Neural-network predictions (not simulated directly):

With ML-r2SCAN+rVV10 with HSE06 band edges, we obtain for NiS (10-11) on a Ba4Ta2O9 (0001) substrate (remark: this method failed a lab check) an n-type Schottky barrier height of 4.92 eV.

With ML-r2SCAN+rVV10 with HSE06 band edges, we obtain for TaAs2 (100) on a SrCuAs (0001) substrate (remark: this method failed a lab check) an n-type Schottky barrier height of 0.77 eV.